Crystal  Symmetry  Method  Average linear CTE at 300 K (r2SCAN) [×10⁻⁶ K⁻¹]
cubic B6 Mg4 O13  I-43m, #217  ML-r2SCAN, quasi-harmonic to first order  3